Estimates, from a fitted model

For each compound: ML-estimated thermal conductivity [W/(m K)]; ML-estimated melting point [K]; ML-estimated enthalpy of formation from the elements [eV per atom]
CeAl12Fe4 is 4.3 1448 -0.35
IF (P-3m1) is 1.3 353 -0.85
Zn0.85Mn0.15SiAs2 is 6.3 1227 -0.25
Ti(SiO3)2 is 6.6 1660 -3.16
Cd0.02Zn0.98Te is 8 1479 -0.60
Cs2EuZnCl6 is 0.70 928 -2.26
CaHg(CO3)2 is 2.5 1128 -1.80
Co5O12Yb3 is 6.2 1952 -2.25
S2Ge0.2Si0.8 is 3.4 1180 -0.76
Sc1.14Yb0.86Si2O7 is 5.1 2163 -3.52
Y2CdAg3Bi3Se10 is 0.42 1184 -0.78
Li2AlF5 is 4.9 978 -3.61
Pd2Te7Y2 (Fd-3m) is 5.8 1314 -0.89
KRb2SbSe3O5 is 1.0 875 -1.40
CrSb1.92As0.08 is 3.4 1124 -0.08
Ho2Si2S7 is 1.6 1466 -1.53
BIF6 is 1.3 347 -2.07
ZnIn2TeO3 (P1) is 2.7 1447 -1.46
BrF (Cmc21) is 1.3 247 -0.57
IrTlZr is 6.5 1732 -0.56
Cr2PdCl8 is 1.9 644 -1.19
Rb2ZrO3 is 1.6 1480 -2.76
NaP2 is 2.0 814 -0.40
Eu3Fe3CuO10 is 4.4 1727 -2.43